Within ML-r2SCAN+U, with HSE06's ε∞, Sr2La2CuTi3O12 (P4/mmm, tetragonal) is found to have a static dielectric constant κ of 96.
Within ML-r2SCAN+U and HSE06, NaCr(SO4)2 (C2/m, monoclinic) is found to have a static dielectric constant κ of 7.
Zn3(PO4)2·4H2O (P-1) was studied in ML-r²SCAN, where its static dielectric constant κ equals 6.0.
Within ML-r2SCAN and r2SCAN+rVV10, AgS2 (P-1, triclinic) is found to have a static dielectric constant κ of 11.
PmTiSbO6 (P312, trigonal) was studied in ML-r²SCAN, where its static dielectric constant κ equals 20.
K2ZnAs (Cmcm, orthorhombic) was studied in ML-r2SCAN and r2SCAN+rVV10, where its static dielectric constant κ equals 10.
ScGaS3 (I41/amd) was studied in ML-HSE06, where its static dielectric constant κ equals 12.
AgMnO2 (Cmcm, orthorhombic) was studied in ML-r2SCAN+U and HSE06, where its static dielectric constant κ equals 11.
CaNiO2 (R-3m, rhombohedral) was studied in ML-r2SCANh, where its static dielectric constant κ equals 13.
Na4SnO3 (Cc, monoclinic) was studied in ML-r2SCANh, where its static dielectric constant κ equals 8.
Within ML-r²SCAN, Ti2Ir2SnTe (I-42d) is found to have a static dielectric constant κ of 26.
Within ML-r2SCAN and r2SCAN+rVV10, SnCa4Se5 (C2/m, monoclinic) is found to have a static dielectric constant κ of 21.
Within ML-r2SCANh, CaY2(SeO3)4 (P-1, triclinic) is found to have a static dielectric constant κ of 9.
CrNiO3 (Pc) was studied in ML-r²SCAN, where its static dielectric constant κ equals 20.
Within ML-r2SCAN and r2SCAN+rVV10, NaY(NH2)4 (P4/n, tetragonal) is found to have a static dielectric constant κ of 7.
CuSiBO4 (R3, rhombohedral) was studied in ML-r2SCAN+U and HSE06, where its static dielectric constant κ equals 6.1.
Within ML-r2SCAN+U and HSE06, FeGeB4O8 (I-4) is found to have a static dielectric constant κ of 14.
Al7Se10 (R32, rhombohedral) was studied in ML-r²SCAN, where its static dielectric constant κ equals 8.
LaWO4F (Pnma, orthorhombic) was studied in ML-r²SCAN, where its static dielectric constant κ equals 12.
LiCd2H5 (P2_1/m, monoclinic) was studied in ML-r2SCAN+rVV10, where its static dielectric constant κ equals 13.
Within ML-r²SCAN, ordered MgSe1.5S0.5 (C2/c, monoclinic) is found to have a static dielectric constant κ of 13.
Within ML-HSEsol, Sc4Zr3O12 (P1, triclinic) is found to have a static dielectric constant κ of 25.
Sr3SeS2 (P-3m1, trigonal) was studied in ML-r2SCAN and r2SCAN+rVV10, where its static dielectric constant κ equals 10.
MnZrO3 (R3m, rhombohedral) was studied in ML-r2SCANh, where its static dielectric constant κ equals 22.